Neural-network predictions for possibly hypothetical materials (not calculations):

When non-crystalline Si₂₅.₅Ge₄.₈B₃.₇O₆₆ is calculated with ML-r²SCAN+rVV10 (remark: a learned potential made the glass), the formation energy per atom (E_form) is -2.74 eV atom⁻¹.
When amorphous In39Zn32W19Sn10 oxide is calculated with ML-r²SCAN+rVV10 (remark: a learned potential made the glass), the formation energy per atom (E_form) is -1.86 eV atom⁻¹.
When amorphous Co51B27P22 oxide is calculated with ML-r²SCAN+rVV10 (remark: a learned potential made the glass), the formation energy per atom (E_form) is -2.22 eV atom⁻¹.
When non-crystalline La₃₉.₇Zr₃.₅O₃₇.₅N₁₉.₃ is calculated with ML-r²SCAN+rVV10 (remark: a learned potential made the glass), the formation energy per atom (E_form) is -2.84 eV atom⁻¹.
When amorphous Al72La28 oxynitride with 21% N is calculated with ML-r²SCAN+rVV10 (remark: a learned potential made the glass), the formation energy per atom (E_form) is -2.94 eV atom⁻¹.
We ran ML-r²SCAN+rVV10 on amorphous Hf77Ta23 oxide (remark: a learned potential made the glass) and found that its formation energy per atom (E_form) is -3.56 eV atom⁻¹.
When non-crystalline Sn₂₈Zn₄.₆Hf₁.₄Ga₁.₁O₆₅ is calculated with ML-r²SCAN+rVV10 (remark: a learned potential made the glass), the formation energy per atom (E_form) is -1.81 eV atom⁻¹.
We ran ML-r²SCAN+rVV10 on non-crystalline Nb₁₄.₅Zr₁₄.₂Si₂.₂O₆₉.₁ (remark: a learned potential made the glass) and found that its formation energy per atom (E_form) is -3.20 eV atom⁻¹.
We ran ML-r²SCAN+rVV10 on amorphous C60Si22N18 at 3.011 g/cm³ (remark: a learned potential made the glass) and found that its formation energy per atom (E_form) is 0.11 eV atom⁻¹.
When non-crystalline Hf₂₀.₈Y₁₅.₁O₆₄.₂ is calculated with ML-r²SCAN+rVV10 (remark: a learned potential made the glass), the formation energy per atom (E_form) is -3.77 eV atom⁻¹.
When non-crystalline Zr₂₂.₇W₈O₆₉.₃ is calculated with ML-r²SCAN+rVV10 (remark: a learned potential made the glass), the formation energy per atom (E_form) is -3.20 eV atom⁻¹.
We ran ML-r²SCAN+rVV10 on non-crystalline InSbTeSe (atomic ratio In:Sb:Te:Se = 11:48:19:22) (remark: a learned potential made the glass) and found that its formation energy per atom (E_form) is -0.10 eV atom⁻¹.
We ran ML-r²SCAN+rVV10 on non-crystalline GaSiSeS (atomic ratio Ga:Si:Se:S = 44:18:18:20) (remark: a learned potential made the glass) and found that its formation energy per atom (E_form) is -0.35 eV atom⁻¹.
We ran ML-r²SCAN+rVV10 on non-crystalline GeAsSe (atomic ratio Ge:As:Se = 32:35:33) (remark: a learned potential made the glass) and found that its formation energy per atom (E_form) is -0.03 eV atom⁻¹.
When amorphous Si72Ti20Al8 oxide is calculated with ML-r²SCAN+rVV10 (remark: a learned potential made the glass), the formation energy per atom (E_form) is -3.03 eV atom⁻¹.
We ran ML-r²SCAN+rVV10 on amorphous As15Ge16Se69 (remark: a learned potential made the glass) and found that its formation energy per atom (E_form) is -0.10 eV atom⁻¹.